Machine-learning estimates, not calculations

We ran ML-HSE06 on the 1NN complex of the N_O substitutional defect with Sc substituting for Ge in quartz-type GeO2 (remark: shallow levels aren't counted) and found that its transition level above valence band (+1/0) is 2.2 eV.